crystal, space group, functional, result
Y₄SbP₂, "Cmcm, no. 63", ML-r²SCAN+rVV10, Poisson coefficient 0.267
Rb₃LiU₃S₈, "R3̄m, no. 166", ML-r²SCAN+rVV10 shifted to the HSE06 gap, RI at 589 nm (polarization ⊥ c) 2.58